ML-r2SCAN predicts that Ta3Ti3Cu6Ni2Mo12 (Cmmm) has an E_form of -0.1 eV per atom.